| Compound | Symmetry | Case | Functional | Result |
|---|---|---|---|---|
| tetragonal Al4ZnCo6Mo3Rh2(110) surface | P4/mmm, #123 | - | an ML model of the study of adsorption in HSE06+D4 (starting from r2SCAN's structures) | adsorption energy E_ads of NH3 calculated using HSE06 with the D4 dispersion correction -1.25 eV |
| monoclinic Tm2PdGa(001) surface | P21/m, #11 | - | ML-RPBE | ΔE_CO* (RPBE) -1.39 eV |
| Ti8Sn2Te | C2/m | (001) surface | ML-RPBE | RPBE ΔE_ads(*H) -1.09 eV |
| orthorhombic CaIn2Se4(112) surface | Fddd, #70 | - | ML-r²SCAN | E_ad of F using r²SCAN -0.07 eV |
| trigonal Ru2IrO6(12-31) surface | P321, #150 | - | an ML model of the study of adsorption in HSE06 (starting from r2SCAN's structures) | hybrid-DFT (HSE06) adsorption energy for *H -1.42 eV |
| tetragonal Co4Pt5(301) surface | I4/mmm, #139 | - | an ML model of the study of adsorption in HSE06+D4 (starting from r2SCAN's structures) | oxygen adsorption energy E_ads at the HSE06-D4 level 0.30 eV |
| orthorhombic CaRh2In5(010) surface | Immm, #71 | - | ML-RPBE | ΔE_CO* (RPBE) -1.39 eV |
| hexagonal ZrCo2(10-10) surface | P63/mmc, #194 | - | ML-RPBE | RPBE ΔE_ads(*S) -3.12 eV |
| orthorhombic Ca2CrO4(110) surface | Imma, #74 | - | ML-RPBE | ΔE_CO* (RPBE) -0.50 eV |
| Lu3ThNb8V2Ru2 | Cmmm | (010) surface | ML-r²SCAN | E_ad of O using r²SCAN -3.10 eV |
| MgCdSe2 | P-4m2 | (001) surface | ML-RPBE | RPBE ΔE_ads(*O) 2.05 eV |
| ZrSnGe | P-1 | (010) surface | ML-RPBE | RPBE ΔE_ads(*H) 0.06 eV |